Neural-network predictions for known or invented materials (not first-principles results)

## junction between NaTaO3 and K0.5Ag0.5Nb0.75Sb0.25O3 (substrate: KTaO3(001))
an ML model of a dielectric-dependent hybrid + SOC results
remark: this method failed a lab check
hole barrier from the first layer into the second: -0.24 eV

## HfCu2Al2 (I4/mmm)
ML-DFT-r2SCAN results
plasma frequency: 5.86 eV

## Sn8Ti16O47Se (Cm, No. 8), neutral vacancy on the O sublattice (V(O)), O-rich chemical potentials
ML-DFT-r2SCAN results
defect formation energy: 3.35 eV

## marcasite-type NiSb2 (101)/rhombohedral LiTaO3 (11-20)
ML-r2SCAN+rVV10 with HSE06 band edges results
remark: this method failed a lab check
electron barrier: 1.29 eV

## cubic CaTe (100)/cubic CdSe (110) interface
ML-r2SCAN+rVV10 results
remark: this method failed a lab check
work of separation: 0.43 J/m²

## α-Li4ZnP2O8
ML-DFT-r2SCAN results
shear modulus: 34.7 GPa

## Si-Mg-Y-O-N glass (cation ratio Si:Mg:Y = 89:8:3, N/(N+O) = 0.39)
an ML model of a learned potential results
density: 2.73 g/cm³

## In4RbAs3S2 (C2, No. 5), vacancy on the S sublattice (V(S)), at the defect's most favorable μ limit
ML-r2SCAN+rVV10 with HSE06 band edges results
remark: further charges may be stable
formation energy with Fermi level in mid gap: 0.97 eV

## KTaO3/AgTaO3 on LaInO3(001)
an ML model of a dielectric-dependent hybrid + SOC results
remark: this method failed a lab check
electron barrier from the first layer into the second: 0.12 eV

## Cu2K4Te2S (C2/c, No. 15), neutral vacancy on the S sublattice (V(S)), S-rich chemical potentials
ML-DFT-r2SCAN results
defect formation energy: 4.08 eV

## Co2C3N6 (C2/m, No. 12)
ML-DFT-r2SCAN results
mean linear thermal expansion at 300 K: 10.3 ppm/K

## Al5Ir2W12 (I4/mmm), (001) surface
ML-DFT-r2SCAN results
adsorption energy of S by r2SCAN: -2.53 eV

## Cu3RhLa2 (Pmm2, No. 25)
ML-r2SCAN+rVV10 results
energy of formation: -0.32 eV/atom

## SiN glass (atomic ratio Si:N = 84:16, density 2.528 g/cm³)
ML-r2SCAN+rVV10 results
remark: a learned potential made the glass
formation energy: -0.03 eV/atom

## cubic LaPt2 (100)/monoclinic TaON (100) interface
ML-r2SCAN+rVV10 results
remark: this method failed a lab check
work of separation: 2.06 J/m²

## junction between InGaP (In content 37.5%) and In0.375Al0.1875Ga0.4375As (substrate: In0.125Ga0.875As(001))
ML-HSE06 + SOC results
remark: this method failed a lab check
electron barrier from the first layer into the second: -0.33 eV

## CsCl-type YAg (110)/hexagonal AlN (10-10)
ML-r2SCAN+rVV10 with HSE06 band edges results
remark: this method failed a lab check
electron barrier: 2.54 eV

## NiZn (Pm-3m, No. 221), (110) face
an ML model of the study of adsorption in HSE06+D4 (starting from r2SCAN+rVV10's structures) results
adsorption energy of H by HSE06+D4: -0.71 eV

## Sr2Se3As3 (Immm), (001) surface
ML-DFT-r2SCAN results
work function: 4.32 eV

## Cd0.625Mg0.375Te/GaSb on InAs0.25Sb0.75(001)
ML-HSE06 + SOC results
remark: this method failed a lab check
electron barrier from the first layer into the second: -0.65 eV

## Au3Ta on amorphous Al2O3 with 4.5 O/nm² between them
ML-DFT-r2SCAN results
remark: a learned potential made the glass; this method failed a lab check
effective work function: 5.42 eV

## Ge–Si–P–Te glass (12 at.% Ge, 6 at.% Si, 44 at.% P and 38 at.% Te)
ML-r2SCAN+D3 results
remark: a learned potential made the glass
formation energy: 0.06 eV/atom

## WSc6O12 (R-3, No. 148), (10-11) face, from the bulk band edges
ML-DFT-HSE06 results
ionization energy: 7.94 eV

## SrO-terminated SrTiO3 (001)–Ta (110) interface
ML-r2SCAN+rVV10 with HSE06 band edges results
electron barrier: -0.10 eV